{"formula": "Sr₃Cu₉Ge₄O₂₀", "sg": "P-1", "xc": "ML-hybrid DFT (HSE06)", "electronic part of the relative permittivity (ε_el)": 3.71}
{"formula": "Ba15MgSn8O32", "sg": "Fmmm", "xc": "ML-hybrid DFT (HSE06)", "electronic part of the relative permittivity (ε_el)": 3.82}
{"formula": "ordered AlGaSn₀.₅Ge₀.₅S₄", "sg": "C2/c", "xc": "ML-hybrid DFT (HSE06)", "electronic part of the relative permittivity (ε_el)": 6.51}
{"formula": "NaMnBO₃", "sg": "R-3m", "xc": "ML-r2SCAN+U and HSE06", "electronic part of the relative permittivity (ε_el)": 2.84}
{"formula": "BaIF3", "sg": "P-6m2", "xc": "ML-PBE0", "electronic part of the relative permittivity (ε_el)": 2.73}
{"formula": "Cs₄Mg₆GeS₉", "sg": "P-1", "xc": "ML-DFT (r2SCAN)", "electronic part of the relative permittivity (ε_el)": 3.78}
{"formula": "La₂Gd₂Ti₃O₁₂", "sg": "I4/mmm", "xc": "ML-hybrid DFT (HSE06)", "electronic part of the relative permittivity (ε_el)": 4.85}
{"formula": "RbAl₄Sb₃Te₂", "sg": "P-4m2", "xc": "ML-r2SCAN and r2SCAN+rVV10", "electronic part of the relative permittivity (ε_el)": 7.99}
{"formula": "ordered ZnCuTe₀.₅S₀.₅", "sg": "P4₃2₁2", "xc": "ML-DFT (r2SCAN)", "clamped-ion permittivity ε_∞ computed with the r2SCAN functional": 11.1}
{"formula": "K₆MgBr₆F₂", "sg": "Fm-3m", "xc": "ML-DFT (r2SCAN)", "clamped-ion permittivity ε_∞ computed with the r2SCAN functional": 2.39}
{"formula": "KCrTe₂", "sg": "P4₃2₁2", "xc": "ML-DFT (r2SCAN)", "clamped-ion permittivity ε_∞ computed with the r2SCAN functional": 9.3}
{"formula": "ZnClP₃O₉", "sg": "R3", "xc": "ML-hybrid DFT (HSE06)", "electronic part of the relative permittivity (ε_el)": 2.55}
{"formula": "Ti₆Ag₄PdO₁₆", "sg": "C2/c", "xc": "ML-r2SCANh", "electronic part of the relative permittivity (ε_el)": 6.07}
{"formula": "Cs₂SnF₆", "sg": "P-3m1", "xc": "ML-DFT (r2SCAN)", "electronic part of the relative permittivity (ε_el)": 2.18}
{"formula": "Na₃(CO₃)F", "sg": "P6₃/m", "xc": "ML-hybrid DFT (HSE06)", "electronic part of the relative permittivity (ε_el)": 2.09}
{"formula": "Ca₂TlF₇", "sg": "Pnma", "xc": "ML-DFT (r2SCAN)", "electronic part of the relative permittivity (ε_el)": 2.55}